A machine-learned model estimated all of the following values to approximate the stated functional; they are not calculations or measurements. Some random noise has been added.

Surrogate hybrid DFT (HSE06) | substitutional As on the Se site immediately neighbouring one Be atom in place of a host Mo atom in monolayer MoSe₂ (remark: all defects neutral) | defect-pair binding energy | 1.0 eV
Applied to Cl incorporated on the F sublattice adjacent to Pt in an interstitial position in cubic calcium fluoride, surrogate hybrid DFT (HSE06) gives the pairing energy (neutral defects, energy released on pairing) as about 0.2 eV.
The predicted binding energy E_b for neutral defects (positive if bound) for a Mo_Ga-W_i pair in zinc-blende gallium antimonide, using surrogate hybrid DFT (HSE06), is 2.1 eV.
For the Eb for neutral defects (energy cost of separating the pair) of the B-Li pair (BAl–LiLa) in rhombohedral AlLaO₃ (R3̄c), surrogate hybrid DFT (HSE06) yields 1.1 eV.
Estimated complex binding energy (sum of the two neutral formation energies minus that of the neutral pair) for the Sb_S substitutional defect and an adsorbed H atom in adjacent positions in the monolayer MoS₂ lattice (surrogate hybrid DFT (HSE06)): about 1.5 eV.
Based on surrogate hybrid DFT (HSE06), the binding energy for neutral defects (positive means attraction) for Se on Te's site next to interstitial Sc in ZnTe (F-43m) is estimated at 0.39 eV.
Surrogate hybrid DFT (HSE06) predicts the E_b (neutral pair from neutral constituents, energy cost of separating the pair) for La on Al's site next to interstitial Ti in α-Al2O3 (R-3c) to be about 0.4 eV.
This section concerns a vacancy of Ca next to In on Ca's site in CaF2 (Fm-3m), whose Eb (neutral defects, positive if bound) in surrogate hybrid DFT (HSE06) is 6.3 eV.
When a complex of a Bi atom occupying a Ge lattice site and the F interstitial in α-quartz GeO2 is treated with surrogate hybrid DFT (HSE06), the binding energy (positive if they attract) (between neutral defects) is 4.6 eV.
According to surrogate hybrid DFT (HSE06), the binding energy (positive if they attract) (between neutral defects) for molybdenum in an interstitial position neighboring oxygen-site sulfur in quartz-type GeO$_{2}$ equals -0.7 eV.
For the pairing energy for neutral pair from neutral constituents (positive = bound) of Ru on Cu's site next to interstitial Au in Cu2O (Pn-3m), surrogate hybrid DFT (HSE06) yields 1.86 eV.
Applied to the Au–Sc complex (Au_i–Sc_Ga) in zinc-blende GaAs (No. 216), surrogate hybrid DFT (HSE06) gives the Eb (neutral pair from neutral constituents, isolated defects minus complex) as 0.64 eV.
With exchange and correlation described by surrogate hybrid DFT (HSE06), the binding energy (> 0 is attractive) for neutral pair from neutral constituents for Pt on Zn's site next to Ta on Zn's site in zinc-blende ZnSe (F-43m) is about 2.7 eV.
For Li_{Ca}–P_{F} in cubic calcium fluoride, the surrogate hybrid DFT (HSE06) binding energy (positive if they attract) (between neutral defects) is 3.49 eV.
Surrogate hybrid DFT (HSE06) puts the binding energy for neutral pair from neutral constituents (positive = bound) for a pair made of a substitutional C impurity at the O site and the N interstitial in zircon-type ZrSiO$_4$ at about 4.8 eV.
In this work, the binding energy (positive if they attract) (between neutral defects) for the (S_Te + Ge_Cd) complex in zinc-blende CdTe at the surrogate hybrid DFT (HSE06) level is 0.7 eV.
The neutral-pair binding energy (positive when the pair is more stable than its separate neutral parts) for S occupying one Se site immediately neighbouring a vacancy left by a missing Mo atom in monolayer MoSe₂, according to surrogate hybrid DFT (HSE06), is 0.30 eV.
The surrogate hybrid DFT (HSE06) data give the association energy (> 0 is attractive) for neutral pair from neutral constituents for the molybdenum–tungsten complex (Mo$_\text{i}$–W$_\text{Al}$) in zinc blende aluminium arsenide as 1.4 eV.
